Surrogate-model predictions

Formula; Method; Remark; Work per unit area to separate the interface into two free surfaces [J/m^2]
cubic lanthanum tristannide (110)/trigonal neodymium oxysulfide (0001) interface; estimated r²SCAN+rVV10; this method failed a lab check: work of separation; 0.78
β′-TaRu (110)/titanium dioxide (110) (P4_2/mnm) interface; estimated r²SCAN+rVV10; this method failed a lab check: work of separation; 2.63
triclinic HZO (001) [baddeleyite (001)]/rhombohedral barium hexafluorogermanate (10-10) interface; estimated r²SCAN+rVV10; -; 0.65
orthorhombic Nb3B4 (001)/monoclinic yttrium oxyorthogermanate (20-1) interface; estimated r²SCAN+rVV10; this method failed a lab check: work of separation; 2.27
Im-3m Nb(110) on I4/mmm TiGa3(112); estimated r²SCAN+rVV10; -; 3.65
cubic lithium bromide (100)/tetragonal barium titanate (110) interface; estimated r²SCAN+rVV10; -; 0.67
tetragonal Ti5Te4 (110)/tetragonal titanium aluminide (101) interface; estimated r²SCAN+rVV10; -; 1.62
monoclinic Ba2Bi2O5 (10-1)/cubic gallium antimonide (111)B interface; estimated r²SCAN+rVV10; -; 0.91
cubic silver phosphate (110)/cubic indium phosphide (110) interface; estimated r²SCAN+rVV10; -; 1.17
orthorhombic iridium monosilicide (011)/tetragonal iron platinum (100) interface; estimated r²SCAN+rVV10; -; 3.5
P4/mmm FePt(101) on Pnma Ru2Si(010); estimated r²SCAN+rVV10; -; 3.79
hexagonal tungsten carbide (10-11)/hexagonal palladium silicide (11-21) interface; estimated r²SCAN+rVV10; -; 3.35